Estimated by a model fitted to DFT

When the Ga_La substitutional defect adjacent to the Al monovacancy in rhombohedral LaAlO3 in R-3c is calculated with ML-HSE06 (remark: shallow levels aren't counted), the transition level above valence band (-1/-3) is 1.17 eV.

We ran surrogate HSE06 on a nearest-neighbor pair of a chlorine atom at an interstitial site and yttrium at an aluminum site in α-Al2O3 (remark: shallow levels aren't counted) and found that its thermodynamic +2/+1 level above the valence band is 0.5 eV.

When a Mg_Be substitution next to Sr on the Be site in bromellite (BeO) is calculated with ML-HSE06 (remark: shallow levels aren't counted), the (-2/-4) level measured from the valence band maximum is 9.49 eV.

We ran ML-predicted HSE06 on substitutional lithium on the tungsten sublattice next to interstitial nitrogen in 2H-WS2 in P63/mmc (remark: shallow levels aren't counted) and found that its thermodynamic charge transition level (-1/-2) from the valence band is 0.75 eV.

When N at a site normally held by Si with O occupying one N site as its nearest neighbour in β-Si3N4 is calculated with ML-predicted HSE06 (remark: shallow levels aren't counted), the transition level above valence band (+1/0) is 1.34 eV.

When one Sn atom in place of a host Si atom in the first coordination shell of one W atom in place of a host Si atom in zircon (ZrSiO4) is calculated with ML-HSE06 (remark: shallow levels aren't counted), the transition level above valence band (+2/+1) is 3.46 eV.

We ran ML-predicted HSE06 on the nearest-neighbour pair of an extra F atom between lattice sites and an interstitial N atom in monoclinic HfO2 in P21/c (remark: shallow levels aren't counted) and found that its transition level above valence band (+2/+1) is 1.44 eV.

When Be on In's site next to interstitial In in zinc-blende InP is calculated with ML-HSE06 (remark: shallow levels aren't counted), the ε(+2/0) referenced to the valence band edge is 1.02 eV.

We ran estimated HSE06 on the Ba_Ga-V_Ga complex in wurtzite GaN (remark: shallow levels aren't counted) and found that its transition level for -3/-4 relative to the VBM is 3 eV.

We ran ML-estimated HSE06 on the B_Hf-C_Zr complex in Hf0.5Zr0.5O2 in hafnia's polar orthorhombic form, with Hf and Zr in alternate (001) planes (remark: shallow levels aren't counted) and found that its +4/+3 charge-state transition energy above the VBM is 0.23 eV.

When the 1NN complex of the Sn_Mo substitutional defect with substitutional Lu on the Mo site in 2H-MoS2 is calculated with ML-estimated HSE06 (remark: shallow levels aren't counted), the (-2/-3) level measured from the valence band maximum is 1.1 eV.

We ran ML-predicted HSE06 on the W_Al-N_i complex in wurtzite AlN in P63mc (remark: shallow levels aren't counted) and found that its location of ε(-2/-3) above the valence band edge is 5.5 eV.